BaSe₃Si is known to have a room-temperature ML-estimated highest phonon frequency of 61 meV.
BrMo₃Se₃ exhibits an ML-estimated highest phonon frequency of 310 cm^-1.
The ML-estimated highest optical mode frequency of PrPtTl has a value of 24.9 meV.
Properties of Br₅CdCeSe₂Sr₂
ML-estimated highest zone-centre phonon frequency: 204 cm⁻¹
Datasheet — monoclinic Mo₃O₉Rb (C2/m)
ML-estimated highest zone-centre phonon frequency ........ 1146 cm⁻¹
- Y1.93Mg0.07Re2O7: ML-estimated highest optical phonon frequency ~ 796 cm⁻¹
Slide 4: BiC₄NaO₈ at a glance
ML-estimated highest phonon frequency: 54.2 THz
Cs₃Cr₁.₃₉Sb₀.₆₁Br₉ (room temperature) — ML-estimated highest phonon frequency: 274 cm^-1
As discussed, the ML-estimated highest phonon frequency of C₆Cs₂KMnO₆ is 1900 cm⁻¹.